Machine-learning estimates for known or invented materials:

ML-r2SCAN + spin-orbit coupling run on InNaRb₂H₆ [Fm3̄m] finished: conduction-band spin-splitting coefficient α = 0.000 eV Å
ML-r2SCAN + spin-orbit coupling run on PtSiP4 [P21/c] finished: conduction-band spin-splitting coefficient α = 0.000 eV Å
ML-r2SCAN + spin-orbit coupling run on C10H8N2O6Nb2Zn [P-1] finished: conduction-band spin-splitting coefficient α = 0.000 eV Å
ML-r2SCAN + spin-orbit coupling run on Si₂₂H₂₂Ca₄ [P1̄] finished: conduction-band spin-splitting coefficient α = 0.000 eV Å
ML-r2SCAN + spin-orbit coupling run on Rb2Li2ZrTe4 [C222] finished: conduction-band spin-splitting coefficient α = 0.085 eV Å
ML-r2SCAN + spin-orbit coupling run on Hg₃RbF₇ [C2/m] finished: conduction-band spin-splitting coefficient α = 0.000 eV Å
ML-r2SCAN + spin-orbit coupling run on Ag₈Ca₃SrC₈O₂₄ [Pma2] finished: conduction-band spin-splitting coefficient α = 0.055 eV Å
ML-r2SCAN + spin-orbit coupling run on VCF4 [P21/c] finished: conduction-band spin-splitting coefficient α = 0.000 eV Å
ML-r2SCAN + spin-orbit coupling run on AuLaPbSe₃ [P2₁/m] finished: conduction-band spin-splitting coefficient α = 0.000 eV Å
ML-r2SCAN + spin-orbit coupling run on C₄H₄O₆Ge [P2₁2₁2₁] finished: conduction-band spin-splitting coefficient α = 0.065 eV Å
ML-r2SCAN + spin-orbit coupling run on RbCSO₃F₃ [P2₁/c] finished: conduction-band spin-splitting coefficient α = 0.000 eV Å
ML-r2SCAN + spin-orbit coupling run on C₂₈H₃₀As₄O₂S₂ [P1̄] finished: conduction-band spin-splitting coefficient α = 0.000 eV Å
ML-r2SCAN + spin-orbit coupling run on Cd(IO₃)₂ (cadmium iodate) [P2₁] finished: conduction-band spin-splitting coefficient α = 0.410 eV Å
ML-r2SCAN + spin-orbit coupling run on Cs2HgH4 [Ama2] finished: conduction-band spin-splitting coefficient α = 0.162 eV Å
ML-r2SCAN + spin-orbit coupling run on Ag2C2O4 [P21/c] finished: conduction-band spin-splitting coefficient α = 0.000 eV Å
ML-r2SCAN + spin-orbit coupling run on S11H9BrF2O2 [P1] finished: conduction-band spin-splitting coefficient α = 0.079 eV Å
ML-r2SCAN + spin-orbit coupling run on SnCrHfCa₂TeO₁₂ [P1̄] finished: conduction-band spin-splitting coefficient α = 0.000 eV Å
ML-r2SCAN + spin-orbit coupling run on Li₂UO₉P₂ [Pmmn] finished: conduction-band spin-splitting coefficient α = 0.000 eV Å
ML-r2SCAN + spin-orbit coupling run on TiLa₂PoO₇ [Cmcm] finished: conduction-band spin-splitting coefficient α = 0.000 eV Å
ML-r2SCAN + spin-orbit coupling run on C34H28N6O2 [P-1] finished: conduction-band spin-splitting coefficient α = 0.000 eV Å
ML-r2SCAN + spin-orbit coupling run on K2Ca3Cl8 [C2/m] finished: conduction-band spin-splitting coefficient α = 0.000 eV Å
ML-r2SCAN + spin-orbit coupling run on Tl4TeSe3 [C2/c] finished: conduction-band spin-splitting coefficient α = 0.000 eV Å
ML-r2SCAN + spin-orbit coupling run on Cs3K2SnP3 [Cmce] finished: conduction-band spin-splitting coefficient α = 0.000 eV Å
ML-r2SCAN + spin-orbit coupling run on ZnZrB₂O₆ [P2₁/c] finished: conduction-band spin-splitting coefficient α = 0.000 eV Å